| Crystal | Space group | Case | Functional | Result |
|---|---|---|---|---|
| AsCrLiO | #51 | (100)-oriented surface | an ML model of the study of adsorption in HSE06 (starting from r2SCAN+rVV10's structures) | adsorption energy of S by HSE06 -0.90 eV |
| BaFeHo2S5 | #140 | (112)-oriented surface | ML-RPBE | adsorption energy of CO by RPBE -0.59 eV |
| RhScZr | #129 | (100)-oriented surface | ML-RPBE | adsorption energy of N by RPBE -2.86 eV |
| IrSi3Tb | #107 | (105)-oriented surface | ML-RPBE | adsorption energy of O by RPBE -1.49 eV |
| BiCe3Te2 | #164 | (10-12)-oriented surface | an ML model of the study of adsorption in HSE06 (starting from r2SCAN's structures) | adsorption energy of O by HSE06 -1.72 eV |
| B12Li | #225 | (100)-oriented surface | ML-RPBE | adsorption energy of O by RPBE -1.22 eV |
| Al3AuRh2 | #123 | (110)-oriented surface | ML-RPBE | adsorption energy of H by RPBE -0.18 eV |
| Cs2Ba2Te3P17 | P21/m | (001) surface | ML-RPBE | adsorption energy of H by RPBE 0.15 eV |
| Cu2HfSn | P63/mmc | (11-20) surface | an ML model of the study of adsorption in HSE06+D4 (starting from r2SCAN's structures) | adsorption energy of OH by HSE06+D4 -1.81 eV |
| Ba2ZrO4 | I4/mmm | (001) surface | an ML model of the study of adsorption in HSE06 (starting from r2SCAN's structures) | adsorption energy of F by HSE06 0.85 eV |
| Co5Sc | #189 | (0001)-oriented surface | ML-RPBE | adsorption energy of S by RPBE -2.45 eV |
| MoN2Ti | #123 | (001)-oriented surface | ML-r²SCAN | adsorption energy of CO by r2SCAN -1.31 eV |